amorphous Sr0.6Si0.4O1.4 on GaP
functional: ML-r²SCAN with hybrid band edges
remark: a learned potential made the glass; this method failed a lab check
conduction band offset ΔEc (positive if lower in GaP): 1.67 eV

Ca9As2S6 (space group Cmcm)
functional: ML-r2SCAN
estimated band gap: 1.07 eV

Hf4InC3S2 (space group P3)
functional: ML-PBEsol
enthalpy of formation: -1.11 eV per atom

Rh6Pd2Au (space group Immm), neutral missing Pd atom, palladium-rich environment
functional: ML-r2SCAN
ΔEf: 1.34 eV

cesium hexachloromolybdate(IV) (space group I4/mmm)
functional: ML-r²SCAN+D4
bulk modulus B0: 13.7 GPa

Pnma ZrPtGe (001)/P-6m2 WC (10-10)
functional: ML-r²SCAN+rVV10
remark: this method failed a lab check
work of separation W_sep: 3.74 J/m^2

Mg14MnRhO16 (space group P4/mmm)
functional: ML-r²SCAN+U and HSE06
high-frequency dielectric constant: 3.43

non-crystalline Zr31.8Na3.1O65.1
functional: ML-r²SCAN+rVV10
remark: a learned potential made the glass
formation energy per atom (E_form): -3.60 eV per atom

RaTiTeO6 (010) surface (space group Pnc2)
functional: ML-PBEsol
E_surf: 0.83 J/m^2

P2_1 HfZrO4 (001) [ferroelectric hafnia (100)] on Fm-3m Cs2ZrCl6 (111)
functional: ML-r²SCAN+rVV10 with HSE06 band edges
valence band offset ΔEv (positive if lower in Cs2ZrCl6): -0.14 eV

NiAl(110) on TiO2(100) (rutile structure)
functional: ML-r²SCAN+rVV10
remark: this method failed a lab check
work of separation W_sep: 0.83 J/m^2

two-layer VRhTe4 slab
functional: ML-r²SCAN+rVV10
remark: this method failed a lab check
ideal work of separation: 0.417 J/m^2

silver iodate (space group P2_1)
functional: ML-r2SCAN
ε(0): 9.8

Fm-3m Rh (111)/P-6m2 WN (0001), fit 4
functional: ML-r²SCAN+rVV10
remark: this method failed a lab check
work of separation W_sep: 6.59 J/m^2

La9TiTl3Cu2O23 (space group P-1)
functional: ML-r2SCAN
ε(0): 28.4

two-layer Zr2PTe2 slab
functional: ML-r²SCAN+rVV10
remark: this method failed a lab check
ideal work of separation: 0.361 J/m^2